ScGaGe2Ir3Rh in P-4, #81 by ML-DFT (r2SCAN) → Debye temperature 323 K
Ti4AgO2 in Cmcm, #63 by ML-DFT (r2SCAN) → Debye temperature 505 K
Hf6Zr3Sc3Zn2Ni2 in P1, #1 by ML-DFT (r2SCAN) → Debye temperature 280 K
Mg2CuP2 in C2/m, #12 by ML-r²SCAN+rVV10 → Debye temperature 398 K
Mg8InY2 in C2/m, #12 by ML-DFT (r2SCAN) → Debye temperature 316 K
SrSiS3 in C2/m, #12 by ML-r²SCAN+rVV10 → Debye temperature 291 K
Cu(OCN)2 in C2/m, #12 by ML-r²SCAN+rVV10 → Debye temperature 332 K
Y6C2Rh in R3m by ML-r²SCAN+rVV10 → Debye temperature 262 K